# Values estimated by a neural network for possibly hypothetical materials

Calculations on CsLiBeCl4 (space group P2_1/m) with ML-r²SCAN+rVV10 yield a me* of 0.5 mₑ.

Calculations on BaY2NiO5 (space group Immm) with ML-r²SCAN+U yield a me* of 0.8 mₑ.

With ML-DFT-r2SCAN, we obtain for Cu7P10I (space group P-62m) a me* of 0.4 mₑ.

Calculations on Ba3SrMg2Si4O14 (space group Cm) with ML-DFT-r2SCAN yield a me* of 0.5 mₑ.

Calculations on Nb3SBr7 (space group P3m1) with ML-r²SCAN+rVV10 yield a me* of 2.8 mₑ.

Calculations on RuOsTe4 (space group P2/m) with ML-DFT-r2SCAN yield a me* of 0.8 mₑ.

With ML-r²SCAN+U, we obtain for SrSO3 (space group P-1) a me* of 2.6 mₑ.

With ML-r²SCAN+rVV10, we obtain for ordered Cs0.75K0.25H (space group I4/mmm) a me* of 0.5 mₑ.

With ML-DFT-r2SCAN, we obtain for LiTa3Ir3AlSn2 (space group Imm2) a me* of 0.4 mₑ.

With ML-DFT-r2SCAN, we obtain for Na2Co3Se4 (space group Fmmm) a me* of 1.2 mₑ.

With ML-DFT-r2SCAN, we obtain for Rb2KNpS4 (space group C2/m) a me* of 7 mₑ.

Calculations on In(SeH)Se (space group Pna2_1) with ML-DFT-r2SCAN yield a me* of 0.22 mₑ.

Calculations on Y2InO4Br (space group Cmcm) with ML-DFT-r2SCAN yield a me* of 0.4 mₑ.

Calculations on K4B18P2S9 (space group Pm) with ML-r²SCAN+rVV10 yield a me* of 0.8 mₑ.

With ML-r²SCAN+U, we obtain for Mg2VO2(LuO3) (space group Pbam) a me* of 6 mₑ.

With ML-DFT-r2SCAN, we obtain for Y3AlS6 (space group Cmc2_1) a me* of 0.9 mₑ.

Calculations on CsErMgTe3 (space group Cmcm) with ML-r²SCAN+rVV10 yield a me* of 0.6 mₑ.

Calculations on Hg4WN4Cl2 (space group P-62m) with ML-DFT-r2SCAN yield a me* of 0.4 mₑ.

Calculations on V2Ge2O7 (space group I-4) with ML-r²SCAN+U yield a me* of 9 mₑ.

Calculations on Ca4SiZr3O12 (space group P-1) with ML-DFT-r2SCAN yield a me* of 1.1 mₑ.

Calculations on LiCo2AgBr4Cl4 (space group P1) with ML-r²SCAN+U+rVV10 yield a me* of 17 mₑ.

Calculations on Pb2HfO4 (space group I4/mmm) with ML-DFT-r2SCAN yield a me* of 0.3 mₑ.

With ML-DFT-r2SCAN, we obtain for RbPdSbS3 (space group P2_12_12_1) a me* of 1.0 mₑ.

Calculations on AlCrSiSnTe6 (space group P-1) with ML-r²SCAN+rVV10 yield a me* of 1.0 mₑ.